Calculated results with some random noise added

Crystal & Space group & System & Functional & Remark & Result \\
\hline
o-hafnia & Pca2$_1$ & defect pair of La incorporated on the Hf sublattice and F incorporated on the O sublattice (LaHf–FO) & approximate HSE & - & (+/0) thermodynamic transition level above the valence band edge 0.84 eV \\
4H-silicon carbide & - & defect pair of a C self-interstitial and P incorporated on the Si sublattice (C$_{\mathrm{i}}$–P$_{\mathrm{Si}}$) & approximate HSE & - & (+/0) thermodynamic transition level above the valence band edge 1.46 eV \\
wurtzite aluminum nitride & P6$_3$mc & defect pair of a vacancy on the N sublattice and Hf incorporated on the Al sublattice (VN–HfAl) & approximate HSE & - & (0/−) thermodynamic transition level above the valence band edge 4.14 eV \\
monoclinic zirconium dioxide & P2$_1$/c & defect pair of Ti incorporated on the Zr sublattice and Ca incorporated on the Zr sublattice (TiZr–CaZr) & approximate HSE & the host may rearrange around Ca_Zr–Ti_Zr(0) & (0/2−) thermodynamic transition level above the valence band edge 1.48 eV \\
ordered Hf$_{0.5}$Zr$_{0.5}$O$_2$ & Pc & defect pair of Y incorporated on the Zr sublattice and W incorporated on the Hf sublattice (YZr–WHf), alloy with ordered site occupancy & approximate HSE & - & (−/2−) thermodynamic transition level above the valence band edge 4.74 eV \\
α-Al2O3 & R-3c & C on Al's site next to La on Al's site & approximate HSE & - & (+/0) thermodynamic transition level above the valence band edge 4.54 eV \\
rock-salt magnesia & - & defect pair of Sc incorporated on the Mg sublattice and Ga incorporated on the Mg sublattice (ScMg–GaMg) & approximate HSE & - & (2+/0) thermodynamic transition level above the valence band edge 5.2 eV \\
beta-silicon nitride & - & defect pair of a vacancy on the N sublattice and Ti incorporated on the Si sublattice (VN–TiSi) & approximate HSE & - & (−/2−) thermodynamic transition level above the valence band edge 4.58 eV \\
c-indium(III) oxide & - & defect pair of Mo incorporated on the In sublattice and Mg incorporated on the In sublattice (MoIn–MgIn) & approximate HSE & at or just beyond a band edge in HSE06 & (+/0) thermodynamic transition level above the valence band edge 2.61 eV \\
alpha-quartz SiO2 & P3221 & F on O's site next to Sn on Si's site & approximate HSE & the host may rearrange around F_O–Sn_Si(-1) & (0/−) thermodynamic transition level above the valence band edge 4.11 eV \\